Machine-learning estimates, not calculations

formula  theory  remark  work of separation [J/m²]
Al(001) in contact with antifluorite-structured Na2O(111)  ML-estimated r²SCAN+rVV10  this method failed a lab check: a work of adhesion's change between two substrates  0.4
SrZn2P2(0001)/SrMg2Bi2(0001) interface  ML-estimated r²SCAN+rVV10  -  0.9
LaGa2(10-11)/HoRh(110) interface  ML-estimated r²SCAN+rVV10  -  2.2
I4/mmm Ba2SnO4(001) on P42/mnm GeO2(100)  ML-estimated r²SCAN+rVV10  -  0.4
Y(0001) on Si-ended Mo5Si3(110) (W5Si3 structure)  ML-estimated r²SCAN+rVV10  this method has passed no lab check, and failed one on pairs that react  3.1
Ta(110)/perovskite CaSnO3(100) interface  ML-estimated r²SCAN+rVV10  this method failed a lab check: work of separation  3.6
P-3m1 Ta2C(01-11) on P4/mmm TiAl(001)  ML-estimated r²SCAN+rVV10  -  4.3
Au(100)/La2O2Te(103) interface  ML-estimated r²SCAN+rVV10  this method failed a lab check: work of separation  1.1
Ni(001) in contact with FeB-structured ZrSi(210)  ML-estimated r²SCAN+rVV10  this method has passed no lab check, and failed one on pairs that react  4
FeRh(100)/Ga(111) interface  ML-estimated r²SCAN+rVV10  -  3.3
YB6(111)/Ni3S2(01-12) interface  ML-estimated r²SCAN+rVV10  -  2.1
RbBr(110)/TeO3(01-12) interface  ML-estimated r²SCAN+rVV10  -  0.7
Gd2BiO2(103)/ScRh3(100) interface  ML-estimated r²SCAN+rVV10  -  2.5
Mn2Au(001)/Pt2Si3(10-10) interface  ML-estimated r²SCAN+rVV10  -  3.1
Pb(111) in contact with Sn-terminated orthorhombic perovskite-structured CaSnO3(010)  ML-estimated r²SCAN+rVV10  this method failed a lab check: a work of adhesion's change between two substrates  0.8
Be(10-10)/TiAl(101) interface  ML-estimated r²SCAN+rVV10  -  3.4
GdSb(100)/Ni3P(100) interface  ML-estimated r²SCAN+rVV10  -  2.3
Nb2GaC(0001)/AgBr(111) interface  ML-estimated r²SCAN+rVV10  this method failed a lab check: work of separation  2.2
I-42m Cu2ZnSiTe4(001) on I-43m Ca4Al6O13(100)  ML-estimated r²SCAN+rVV10  -  0.6
V6Si5(110)/KInTe2(100) interface  ML-estimated r²SCAN+rVV10  this method failed a lab check: work of separation  1.4
FeAl3Si2(001)/Co2AlSi2(01-11) interface  ML-estimated r²SCAN+rVV10  -  2.8
Ni2In3(10-10)/NbO(100) interface  ML-estimated r²SCAN+rVV10  -  2.9
P42/mnm MnO2(100) on Pn-3m Cu2O(110)  ML-estimated r²SCAN+rVV10  -  1.5
P3121 Te(10-10) on I4/mmm Na2HgO2(001)  ML-estimated r²SCAN+rVV10  -  0.2
Co2MnGa(110)/Ba3As2O8(0001) interface  ML-estimated r²SCAN+rVV10  this method failed a lab check: work of separation  0.4
ZrTe(10-11)/Pa(110) interface  ML-estimated r²SCAN+rVV10  -  2.7
Ti2AlC(0001)/Cu2ZnSnS4(100) interface  ML-estimated r²SCAN+rVV10  this method failed a lab check: work of separation  3.3
Fm-3m Ir(111) on Cmmm Nb5B6(010)  ML-estimated r²SCAN+rVV10  -  5.7
tetragonal YSi2(101)/α-W(111) interface  ML-estimated r²SCAN+rVV10  -  4.2
Rh2O3(001)/Ho2O3(110) interface  ML-estimated r²SCAN+rVV10  -  1.9
rhombohedral GeTe(11-20)/MgI2(0001) interface  ML-estimated r²SCAN+rVV10  -  0.2
Cr5B3(101)/hexagonal GaN(11-20) interface  ML-estimated r²SCAN+rVV10  this method failed a lab check: work of separation  3.1